Surrogate-model predictions for real and hypothetical materials (not simulated directly).

Formula  Symmetry  System  Functional  Remark  Result
CeS$_{6}$Sb$_{3}$  P2$_{1}$/m, No. 11  (001) facet, from the bulk band edges  ML-HSE  -  ionization energy 5.82 eV
KSeCN (potassium selenocyanate)  P2$_{1}$/c, No. 14  -  ML-HSE  -  estimated band gap 4.83 eV
MgSc$_{2}$O$_{4}$ (magnesium scandium oxide)  Fd$\bar{3}$m, No. 227  Co dopant on a Sc site, in the growth limit that most favours this defect  ML-r2SCAN with HSE06 band edges  further charges may be stable  formation energy with Fermi level in mid gap 0.72 eV
Mg2HgCdS4  Pmn21  -  ML-r²SCAN  -  energy of formation -1.09 eV/atom
amorphous In38As37Mg25 oxide  -  -  ML-r2SCAN+rVV10  a learned potential made the glass  density 5.21 g/cm³
glassy Si$_{30.2}$Sc$_{3.7}$O$_{66}$  -  -  ML-r2SCAN+rVV10  a learned potential made the glass  formation energy -3.03 eV/atom
Ti$_{2}$AlC in contact with Si (001)  -  -  ML-r2SCAN with HSE06 band edges  this method failed a lab check  electron barrier 0.30 eV
MgO$_{4}$Sb$_{2}$  I4$_{1}$/a, No. 88  Mg and Sb on each other's sites, charge: 0  ML-r2SCAN+U  -  energy to exchange two nearby atoms 2.04 eV
VN (100)/single-layer GeSe junction  -  -  ML-r2SCAN+rVV10  -  unrelaxed work of separation 0.79 J/m²
Pnma PtSi(100) on P2/c ZnWO4(110)  -  -  ML-r2SCAN+rVV10 with HSE06 band edges  this method failed a lab check  electron barrier 0.51 eV
In3AlN4  Pm  O on N's site  ML-r2SCAN with HSE06 band edges  further charges may be stable  transition level above valence band (+1/0) 1.46 eV
AgScS$_{2}$ (silver scandium sulfide)  P$\bar{1}$, No. 2  -  ML-r2SCAN and r2SCAN+rVV10  -  electronic permittivity 7.80
Ca3Ta13Te20  Cm  -  ML-HSE  -  estimated band gap 0.00 eV
glassy Te$_{17.6}$Hf$_{10.4}$Ta$_{4.6}$O$_{67.4}$  -  -  ML-r²SCAN  a learned potential made the glass  static dielectric constant 17.6
TaMn$_{3}$Al$_{9}$Ir$_{2}$ intermetallic  I4/mmm, No. 139  (101) facet  ML-r²SCAN  -  surface energy 1.84 J/m2
amorphous La45Ni34Ti21 oxide  -  -  an ML model of a learned potential  -  density 5.28 g/cm³
glassy La–Si–B–O–N (15.4 at.% La, 15.4 at.% Si, 11.9 at.% B, 28.7 at.% O and 28.7 at.% N)  -  -  ML-r2SCAN with HSE06's shift  a learned potential made the glass; this method failed a lab check  estimated Tauc gap 4.12 eV
crystalline Ti$_{3}$YN$_{4}$ on ZrO$_{2}$, with 2 interfacial O atoms per nm²  -  -  ML-r²SCAN  a learned potential made the glass; this method failed a lab check  effective work function 3.84 eV
AgInSbSe$_{4}$  Imma, No. 74  -  ML-r2SCAN+rVV10  -  plasma frequency 2.11 eV
InSbCl6  P3  -  ML-r2SCAN+rVV10  -  hole mass 2.66 m_e
InGa3O6  Pbca  (010) surface  ML-r²SCAN  -  ionization energy 7.06 eV
amorphous Ti71Zr24La5 oxide  -  -  ML-r²SCAN  a learned potential made the glass  static dielectric constant 29.2
glassy Ti$_{12.8}$Y$_{9.9}$La$_{9.1}$Si$_{4.7}$O$_{63.5}$  -  -  ML-r2SCAN+rVV10  a learned potential made the glass  formation energy -3.59 eV/atom
AgC$_{2}$N$_{3}$ (silver dicyanamide)  P3$_{1}$21, No. 152  -  ML-r2SCAN+rVV10  without LO-TO splitting  top optical phonon 2381 cm-1